Machine-learning estimates, not calculations

Compound  Symmetry  Case  Theory  Remark  Result
polar orthorhombic HfO2  -  B on Hf's site next to a vacancy of Hf  ML-estimated HSE06  -  pair binding energy (B_Hf(0) + v_Hf(0) → B_Hf–v_Hf(0)) 1.37 eV
WC-type TaN  -  Sb_Ta + V_Ta complex  ML-predicted r2SCAN  -  energy barrier for diffusion (excluding formation) 3.47 eV
InP  F-43m  Cr_int, q = 0, zinc-blende  estimated HSE06  -  migration barrier 0.76 eV
SiGe, ordered as zinc blende (the real alloy is random)  -  Se on Si's site next to interstitial Cu  estimated HSE06  shallow levels aren't counted  charge transition level (0/-1) below the conduction band minimum 0 eV
wurtzite GaN  -  complex of yttrium replacing a gallium atom and a vacant gallium site  estimated HSE06  -  fixed-charge binding energy (q = 0) 0.57 eV
germanium  -  nearest-neighbor pair of an antimony atom occupying a germanium site and oxygen replacing a germanium atom  ML-HSE06  -  binding energy (positive if they attract) (between neutral defects) 1.25 eV
α-Al2O3  -  Y at a site normally held by Al as a nearest neighbour of a single H interstitial  estimated HSE06  -  Fermi-level-dependent binding energy at the valence band's top -0.09 eV
zircon, ZrSiO4  -  Pd interstitial with charge +1  estimated r2SCAN  -  hopping barrier for long-range diffusion 0.39 eV
Si  -  pair made of an interstitial Cr atom and an interstitial vanadium atom  ML-HSE06  shallow levels aren't counted  charge-state transition level (+2/+1) referenced to the VBM 0.28 eV
Co  -  vacancy-assisted Si on Co sites (with V_Co), hcp  estimated r2SCAN  -  migration barrier 0.78 eV
α-quartz SiO2  -  nearest-neighbour pair of a single H interstitial and P at a site normally held by Si  surrogate HSE06  -  pair binding energy (P_Si(+1) + H_i(+1) → P_Si–H_i(+2)) -1.18 eV
crystalline InGaZnO4, with Ga and Zn ordered in rows  -  complex of the In interstitial and Sb substituting for Zn at nearest-neighbour separation  ML-HSE06  shallow levels aren't counted  ε(+4/+2) referenced to the valence band edge 1.89 eV
GeO2  -  As_int(+1), α-quartz  surrogate r2SCAN  -  hopping barrier for long-range diffusion 0.96 eV
zinc-blende CdTe  -  nearest-neighbour configuration of an interstitial F atom and the Fe interstitial  ML-HSE06  -  Fermi-level-dependent binding energy at mid-gap 0.52 eV
monoclinic ZrO2  -  substitutional C on the O site and a vacancy on the Zr sublattice on neighbouring sites  estimated HSE06  -  binding energy (positive if they attract) (C_O(+6) + v_Zr(-4) → C_O–v_Zr(+2)) 6.16 eV
zinc-blende ZnSe  -  La on Zn's site next to interstitial Na  surrogate HSE06  -  energy lowering upon pairing, La_Zn(+1) + Na_i(+1) + 2 e⁻ → La_Zn–Na_i(0) -0.09 eV
cubic Sc2O3  -  nearest-neighbor pair of Li substituting for Sc and As on the Sc site  surrogate HSE06  -  complex binding energy for total charge +2 0.77 eV
zinc-blende BAs  -  As_B substitution next to gallium in place of one boron atom  estimated HSE06  -  fixed-charge binding energy for As_B(+2) + Ga_B(0) → As_B–Ga_B(+2) 0 eV
alpha-CaF2  -  Al_Ca-V_F complex  ML-estimated HSE06  -  binding energy for Al_Ca(+1) + v_F(+1) → Al_Ca–v_F(+2) -0.15 eV
cuprite Cu2O  -  Hf on Cu's site next to Ti on Cu's site  estimated HSE06  -  binding energy of the complex formed via Hf_Cu(0) + Ti_Cu(+1) → Hf_Cu–Ti_Cu(+1) 0.31 eV
rhombohedral LaAlO3  R-3c  N in place of one O atom beside substitutional Ca on the La sublattice  estimated HSE06  shallow levels aren't counted  CBM-referenced depth of ε(-1/-2) 3.12 eV
beta-SiC  -  B on C's site next to Ge on Si's site  ML-HSE06  shallow levels aren't counted  +1/0 thermodynamic level below the CBM 2.07 eV
diamond (C)  -  B_C-Ni_i pair  estimated HSE06  -  binding energy (positive if they attract) (B_C(-1) + Ni_i(+1) + h⁺ → B_C–Ni_i(+1)) 1.82 eV
MgO  Fm-3m  Zr on Mg's site next to interstitial C  ML-HSE06  shallow levels aren't counted  ε(-1/-2) − E_V 6.31 eV